A fitted model's guesses

ML-r²SCAN+U+rVV10 shifted to the HSE06 gap run on RbSrPuCl₆ (P3̄1c) finished: refractive index for 589 nm light polarised normal to the c axis = 1.59
ML-r²SCAN shifted to the HSE06 gap run on TlGeS₂ (P6₃/mmc) finished: refractive index for 589 nm light polarised normal to the c axis = 3.51